Within ML-r2SCAN, Tb3Au3In8 [Immm] is found to have a universal anisotropy index of 0.63.
Within ML-r2SCAN, hexagonal YMg$_{7}$Zr$_{2}$ [P$\bar{6}$m2] is found to have a universal anisotropy index of 1.44.
monoclinic RhAsSe$_{4}$ [C2/m] was studied in ML-r2SCAN+rVV10, where its universal anisotropy index equals 5.0.
Within ML-r2SCAN, tetragonal Ta$_{6}$NbW [I4/mmm] is found to have a universal anisotropy index of 0.039.
rhombohedral La$_{2}$Zr$_{3}$Zn$_{2}$ [R3m] was studied in ML-r2SCAN, where its universal anisotropy index equals 0.49.
monoclinic ordered Y$_{3}$SiTe$_{0.5}$S$_{1.5}$ [C2/m] was studied in ML-r2SCAN, where its universal anisotropy index equals 0.67.
hexagonal Ir$_{3}$Ru [P$\bar{6}$m2] was studied in ML-r2SCAN, where its universal anisotropy index equals 0.188.
orthorhombic In$_{5}$Si$_{2}$ [Cmcm] was studied in ML-r2SCAN, where its universal anisotropy index equals 2.01.
cubic WMnMoGa [F$\bar{4}$3m] was studied in ML-r2SCAN, where its universal anisotropy index equals 1.24.
BiO2 [P21] was studied in ML-r2SCAN+rVV10, where its universal anisotropy index equals 0.66.
Ca3LaAg16Pd4 [F-43m] was studied in ML-r2SCAN, where its universal anisotropy index equals 0.090.
Within ML-r2SCAN, monoclinic Ca$_{2}$Pt$_{2}$Ge [C2/c] is found to have a universal anisotropy index of 0.45.
BaV2O6 [P-31m] was studied in ML-r2SCAN, where its universal anisotropy index equals 4.6.
NaSmF4 [P-3c1] was studied in ML-r2SCAN, where its universal anisotropy index equals 0.209.
monoclinic La$_{2}$RhAl$_{2}$ [C2/m] was studied in ML-r2SCAN, where its universal anisotropy index equals 1.76.
TbY2Si2Ge4Pt3Rh3 [I-4m2] was studied in ML-r2SCAN, where its universal anisotropy index equals 0.154.